compound  theory  remark  n-type barrier height [eV]
1L arsenene/Au (110)  ML-r2SCAN+rVV10 with HSE06 band edges  this method failed a lab check  0.6
1L WSSe (S side down)/ZrC (100)  ML-r2SCAN+rVV10 with HSE06 band edges  this method failed a lab check  0.2